Surrogate-model predictions for materials that may not exist (not calculations)

At the ML-DFT (r2SCAN) level, NaScB4H16 (Pm) shows an electron effective mass m* of 5.6 m0.